Neural-network predictions for known or invented materials (not first-principles results)

| compound | space group | method | result |
|---|---|---|---|
| SrPdCuSn2 | I-4m2 | ML-r²SCAN | ħω_p 5.44 eV |
| tetragonal Mn4Pd5Zn | P4/mmm | ML-r²SCAN | ħω_p 3.06 eV |
| monoclinic Zr3SnC2 | P2_1/m | ML-r²SCAN | ħω_p 3.79 eV |
| tetragonal Mo2In8Ga | P4/mmm | ML-r2SCAN, from the Fermi surface | mean plasma frequency 3.57 eV |
| Ca3Al2Cu2 | C2/m | ML-r²SCAN | ħω_p 3.78 eV |
| orthorhombic Pu3UV2Se3S9 | Pmmn | ML-r2SCAN+rVV10 | ħω_p 0.83 eV |
| triclinic Sr3TcO6 | P-1 | ML-r²SCAN | ħω_p 0.27 eV |
| orthorhombic Ca3MnB4Ru3Au6 | Cmcm | ML-r²SCAN | ħω_p 2.90 eV |
| Mn2FeRu | R-3m | ML-r²SCAN | ħω_p 3.03 eV |
| ScZr2V3N3 | P63/m | ML-r²SCAN | ħω_p 2.31 eV |
| orthorhombic LiNb8O10 | Pbam | ML-r2SCAN, from the Fermi surface | mean plasma frequency 2.02 eV |
| tetragonal ordered Tl3In0.5Ga0.5Sb4 | P4/nmm | ML-r²SCAN | ħω_p 2.92 eV |